Values estimated by a neural network.

| crystal | space group | functional | remark | result |
|---|---|---|---|---|
| monoclinic Li4SrSeO6 | C2 | ML-r²SCAN+U | - | conduction-band effective mass 0.67 mₑ |
| tetragonal FeCo4SiNiAs | P4/mmm | ML-r²SCAN | - | elastic shear modulus 90 GPa |
| rhombohedral Na4Co2Ti3O10 | R-3m | ML-r²SCAN+U | - | bulk modulus B 128 GPa |
| R3c ZnSnO3(11-20) with a Fm-3m Au(111) overlayer | - | ML-r²SCAN+rVV10 | this method failed a lab check | interfacial work of separation 1.11 J m-2 |